ML-r²SCAN predicts that GaHfBO5 (space group C2/c) has a cohesive energy of the solid of 6.5 eV/atom.